Estimates from a network trained on simulations for known or invented materials (not simulated directly).

ML-r²SCAN run on Y2Ni3B6 (Pbam, no. 55) finished: intraband plasma frequency = 2.6 eV
ML-r²SCAN run on ScMn18Sn18Pd2 (Amm2, no. 38) finished: intraband plasma frequency = 3.0 eV
ML-r²SCAN run on Co7Rh2Bi (P-1) finished: intraband plasma frequency = 3.9 eV
ML-r²SCAN run on YBSn3 (P63/mmc, no. 194) finished: intraband plasma frequency = 3.7 eV
ML-r²SCAN run on Y12Mg3Sc2Zn27In12 (P4/mmm, no. 123) finished: intraband plasma frequency = 3.5 eV
ML-r2SCAN+rVV10 run on Ag2BiSiSe4 (Pmn21, no. 31) finished: intraband plasma frequency = 2.4 eV
ML-r²SCAN run on MgHfNS (P63mc, no. 186) finished: intraband plasma frequency = 3.9 eV
ML-r²SCAN run on TaRu7 (Pnn2) finished: intraband plasma frequency = 5.2 eV
ML-r2SCAN+rVV10 run on PtSnS3 (Pnma, no. 62) finished: intraband plasma frequency = 0.7 eV
ML-r2SCAN+rVV10 run on Zr7MoRh2Se16 (Pmn21, no. 31) finished: intraband plasma frequency = 0.7 eV
ML-r²SCAN run on Mg3Zr11C3SN10 (P63/mmc) finished: intraband plasma frequency = 2.9 eV
ML-r²SCAN run on Fe6Co3Bi3Ru6Pt2 (R-3m) finished: intraband plasma frequency = 3.4 eV
ML-r²SCAN run on Y4ZnAsSe2 (P2/m) finished: intraband plasma frequency = 2.8 eV
ML-r²SCAN run on Zn4Ni15Sb (P4/mmm, no. 123) finished: intraband plasma frequency = 3.6 eV
ML-r2SCAN+rVV10 run on AgSiTe3 (P-31m, no. 162) finished: intraband plasma frequency = 2.9 eV
ML-r²SCAN run on Al2Bi7BMoPd16 (C2/m, no. 12) finished: intraband plasma frequency = 3.0 eV
ML-r²SCAN run on Y4Fe4Co12B3Cu (P-6m2, no. 187) finished: intraband plasma frequency = 2.4 eV
ML-r²SCAN run on VCr2Co6Si3 (Imma) finished: intraband plasma frequency = 2.0 eV
ML-r²SCAN run on Sc7Si3 (R-3, no. 148) finished: plasma energy ħω_p (r2SCAN) = 1.4 eV
ML-r²SCAN run on Li7Mg2 (P-3m1, no. 164) finished: intraband plasma frequency = 6.1 eV
ML-r²SCAN run on Zr6Co11B8W (Amm2) finished: intraband plasma frequency = 2.1 eV
ML-r²SCAN run on Ir2CuZn3 (Cmmm) finished: intraband plasma frequency = 5.2 eV
ML-r²SCAN run on Y5GeC2 (P2/m, no. 10) finished: intraband plasma frequency = 1.7 eV
ML-r²SCAN run on YbGa2Ge2 (P-3m1, no. 164) finished: intraband plasma frequency = 3.1 eV
ML-r2SCAN, from the Fermi surface run on Sm2Pd2In (P4/mbm) finished: mean plasma energy ħω_p = 3.7 eV
ML-r²SCAN run on Ba3Ca3La2Zr4Ni3 (Immm, no. 71) finished: intraband plasma frequency = 1.9 eV
ML-r²SCAN run on Pt5Mn6Zn (Immm, no. 71) finished: intraband plasma frequency = 3.0 eV
ML-r2SCAN+rVV10 run on Y6Sb3AsS2 (C2/m, no. 12) finished: intraband plasma frequency = 3.8 eV
ML-r²SCAN run on Y7Sc (P3m1, no. 156) finished: intraband plasma frequency = 1.8 eV
ML-r²SCAN run on Mg3Au12Pd (P4/mmm) finished: intraband plasma frequency = 6.6 eV
ML-r²SCAN run on Cu3Ga (I-4m2) finished: intraband plasma frequency = 8.0 eV
ML-r²SCAN run on NiPdGa (P4/nmm, no. 129) finished: intraband plasma frequency = 5.2 eV